Estimated by a model fitted to DFT

- polar orthorhombic HfO2, K on Hf's site next to Y on Hf's site: surrogate HSE06 (remark: shallow levels aren't counted) E(0/-1) − E_VBM 1.15 eV